{"formula": "Sn₄IrNi₃Sr₂", "sg": "P4̄m2", "xc": "ML-r²SCAN", "interband imaginary permittivity ε″ at 1 eV": 35.6}
{"formula": "CuZn2", "sg": "I4/mmm", "xc": "ML-r²SCAN", "interband imaginary permittivity ε″ at 1 eV": 4.09}